Output of a DFT surrogate for materials that may not exist:

At the ML-r2SCAN+rVV10 with HSE06 band edges level, a cubic PbTe(110)/tetragonal Ba2ZnN2(110) stack, coincidence cell 3 shows a valence offset (film less substrate) of 0.4 eV.